Approximate values from a learned model (not first-principles results)

ML-r²SCAN shifted to the HSE06 gap gives K₃Ni(CN)₄ (R3c) a n_∞ of 1.6.
ML-r²SCAN+rVV10 shifted to the HSE06 gap gives GeSeBr₂ (Pnna) a n_∞ of 2.1.
ML-r²SCAN+U shifted to the HSE06 gap predicts that RbCu₂FeF₈ (Cmmm) has a n_∞ of 1.54.
ML-r²SCAN+rVV10 shifted to the HSE06 gap gives Cs2AcBiTe4 (P2/m) a n_∞ of 2.7.
ML-r²SCAN shifted to the HSE06 gap gives K₂HgAcF₈ (P1̄) a n_∞ of 1.6.
ML-r²SCAN shifted to the HSE06 gap predicts that Nb₂NiRuSn₂ (I4̄2d) has a n_∞ of 4.9.
ML-r²SCAN shifted to the HSE06 gap + spin-orbit coupling predicts that SrBa2Te3 (P-3m1) has a n_∞ of 2.3.
ML-r²SCAN+rVV10 shifted to the HSE06 gap predicts that C11H11BrO2S (P-1) has a n_∞ of 1.8.
ML-r²SCAN+rVV10 shifted to the HSE06 gap gives AcAgTeS (R-3m) a n_∞ of 2.7.
ML-r²SCAN shifted to the HSE06 gap predicts that RbH₃ (Cmcm) has a n_∞ of 1.58.
ML-r²SCAN+rVV10 shifted to the HSE06 gap predicts that RbNa₂Mg₂H₇ (I4/mmm) has a n_∞ of 1.8.
ML-r²SCAN shifted to the HSE06 gap gives NaCd4P3 (R-3m) a n_∞ of 3.4.
ML-r²SCAN shifted to the HSE06 gap predicts that Na₆TeO₆ (R3̄) has a n_∞ of 1.7.
ML-r²SCAN+U+rVV10 shifted to the HSE06 gap gives Fr2CoF5 (Imm2) a n_∞ of 1.56.
ML-r²SCAN shifted to the HSE06 gap predicts that Ce(AsO₄)F (Pnma) has a n_∞ of 1.9.
ML-r²SCAN shifted to the HSE06 gap gives Rb₃SeO₃F₃ (R3) a n_∞ of 1.52.
ML-r²SCAN+rVV10 shifted to the HSE06 gap gives Rb2RuBr5F (I4mm) a n_∞ of 2.0.
ML-r²SCAN shifted to the HSE06 gap predicts that NaAlSn₄O₁₀ (P2/c) has a n_∞ of 1.8.
ML-r²SCAN+rVV10 shifted to the HSE06 gap predicts that KClO₂F₂ (Cmcm) has a n_∞ of 1.6.
ML-r²SCAN+U shifted to the HSE06 gap predicts that NaBaFeF₆ (P2₁2₁2₁) has a n_∞ of 1.49.
ML-r²SCAN+rVV10 shifted to the HSE06 gap predicts that Ti(SeO4)2 (C2) has a n_∞ of 1.9.
ML-r²SCAN+rVV10 shifted to the HSE06 gap gives NiCoSnS₄ (P1) a n_∞ of 3.4.
ML-r²SCAN+rVV10 shifted to the HSE06 gap predicts that C₃H₁₀CdCl₃B (Pnma) has a n_∞ of 1.7.
ML-r²SCAN+rVV10 shifted to the HSE06 gap predicts that C₂₄H₃₆N₂O₆S₂ (P1̄) has a n_∞ of 1.7.